Values estimated by a neural network for known or invented materials.

Within ML-r2SCAN+rVV10 with HSE06 band edges, beryllium aluminate (101) (olivine structure) with a niobium(110) overlayer is found to have a Schottky barrier height for electrons of 3.97 eV.

a-(SiO2)0.724(Y2O3)0.149(SrO)0.126 was studied in ML-r2SCAN+rVV10 (remark: a learned potential made the glass), where its mass density ρm equals 3.40 g/cm³.

Within ML-r²SCAN, the (10-10) surface of W2N (space group P-3m1) is found to have a surface energy of 2.93 J m⁻².

monoclinic CsK2Mn3VF11 (space group No. 5) was studied in ML-r2SCAN+U (remark: without LO-TO splitting), where its highest phonon wavenumber at q = 0 (without LO–TO splitting) equals 497 cm⁻¹.

Ge/Al0.9375Ga0.0625As on In0.0625Ga0.9375As(001) was studied in ML-HSE06 with spin–orbit coupling (remark: this method failed a lab check), where its valence-band edge of Ge above that of Al0.9375Ga0.0625As equals 1.18 eV.

Within ML-r2SCAN with HSE06 band edges, Sn on the Sb site (SnSb) in half-Heusler ZrRhSb (in the growth that favours it most) (remark: further charges may be stable) is found to have a formation energy ΔEf with the Fermi level at the center of the bandgap of -0.42 eV.

Within an ML model of a learned potential, a-(Al2O3)0.389(SiO2)0.528(TiO2)0.083 is found to have a ρ_mass of 2.60 g/cm³.

Within ML-r²SCAN, triclinic Al4CuSnAsS10 (space group No. 2) is found to have an ion-clamped dielectric constant (r²SCAN) of 6.82.

A neutral Zn vacancy in Ca3Au3Zn8 (space group Immm) (Zn-rich) was studied in ML-r2SCAN+rVV10, where its E_f equals 0.82 eV.

Within ML-r²SCAN, monoclinic CsHgInSe3 (space group No. 15) (remark: without LO-TO splitting) is found to have a highest phonon wavenumber at q = 0 (without LO–TO splitting) of 232 cm⁻¹.

Within ML-HSE06, Sr on Na's site in SrNaAsO4 (space group Cmcm) (remark: further charges may be stable) is found to have an E(+1/0) - E_VBM of 5.08 eV.

Within ML-r2SCAN+rVV10, I41md TaAs(103) on Fm-3m BaO(100) (remark: this method failed a lab check) is found to have an interface separation energy of 0.71 J m⁻².

Within ML-r²SCAN, ScBa on a silica substrate (remark: a learned potential made the glass) is found to have a work per unit area to separate the interface without relaxation of 2.87 J m⁻².

Within ML-r²SCAN, amorphous Y59Al21Si20 oxide (remark: a learned potential made the glass) is found to have a formation energy of -3.47 eV/atom.

CsLiPaCl6 (space group P-31c) was studied in ML-r2SCAN+rVV10, where its rigidity modulus equals 7.0 GPa.

Within ML-HSE06, the (100) surface plane of monoclinic LiSnF3 (space group No. 14) (from the bulk band edges) is found to have an E_vac − E_VBM of 6.30 eV.